Output of a DFT surrogate (not first-principles results).

When the (2-1-12) surface of CaScRuO₆ (P-31c) is calculated with ML-DFT (r2SCAN), the surface formation energy is 0.7 J/m².